We used a machine-learned model to estimate what the named method would give for every value below; these are not calculations or measurements. Some random noise has been added.

Evaluating the segregation energy per atom (most stable interface position minus a position inside the semiconductor) for substitutional Zn placed at the Cr3Ge-on-SiGe (100) interface (remark: an idealized interface) with ML-r2SCAN meta-GGA gives -1.0 eV.
Result for the F_i-Mg_Ge associate in Ge, ML-HSE06 hybrid DFT level, E_bind for neutral defects (positive if bound): 1.9 eV.
The short answer is that the ML-r2SCAN meta-GGA solute segregation energy (energy with the dopant at its preferred interface site less that with it in the semiconductor) for an interstitial O atom at the interface that Si (100) forms with NbRh3 (remark: an idealized interface) is -0.78 eV.
Property: complex binding energy for neutral pair from neutral constituents (energy cost of separating the pair); system: strontium at the hafnium position next to sulfur at an interstitial site (Sr$_\text{Hf}$–S$_\text{i}$) in HfO$_{2}$ (hafnium dioxide) (Pca2$_{1}$, no. 29); ML-HSE06 hybrid DFT value: about 1.9 eV.
For reference, the ML-r2SCAN meta-GGA segregation energy (negative when the best interface site is more stable than a site inside the semiconductor) for Se at a site normally held by Ge placed at the HfSi-on-Ge (110) interface (remark: an idealized interface) is -2.73 eV.
The ML-HSE06 hybrid DFT prediction for the trapping energy (energy released when the neutral cluster binds one more neutral interstitial) of diamond cubic Si containing interstitial Li attached to a vacancy decorated with four S on adjacent substitutional sites is 1.0 eV.
The table lists the ML-r2SCAN meta-GGA segregation energy for an interface between WGe2 and Si (100) containing the B-on-Si substitution (remark: an idealized interface) as about -0.3 eV.
At the ML-r2SCAN+rVV10 level, the relaxed separation work (lower of the values for leaving the impurity on the film or on the substrate) for In (101) in contact with Al-terminated Ti2AlN (0001) (211 MAX type) across an interface containing a sheet density of 1.3e15 C atoms per cm² (remark: this method has passed no lab check, and failed one on pairs that react) is about 1.0 J m-2.
The ML-HSE06 hybrid DFT data give the binding energy (positive if they attract) (between neutral defects) for a complex of interstitial F and interstitial Fe (F_i–Fe_i) in diamond cubic silicon as 0.52 eV.
For the pairing energy for neutral defects (positive means attraction) for a pair made of interstitial W and a Te atom occupying an O lattice site in monoclinic Ga₂O₃, the ML-HSE06 hybrid DFT value is 0.1 eV.
Result for the Al (111)/HfSi2 (101) (C49 type) boundary decorated with H at 12.0 atoms per nm² (remark: not checked against measurements), ML-r2SCAN meta-GGA level, relaxed interfacial work of separation: 0.81 J m-2.
Note that the ML-HSE06 hybrid DFT total neutral-cluster binding energy for a vacancy whose nearest neighbours include four Mg in Si (silicon) is about 6.1 eV.
With ML-r2SCAN+rVV10, the impurity-modified work of separation for Si2N2O (010) (sinoite type) covered first with 8.7 atoms of H per square nanometre and then with Cu (001) (remark: this method failed its lab check) is 1.5 J m-2.
In the ML-r2SCAN meta-GGA description of a single Sn atom replacing Si at the boundary between Si (110) and a film of PdGa (remark: an idealized interface), the interfacial dopant segregation energy is -0.8 eV.
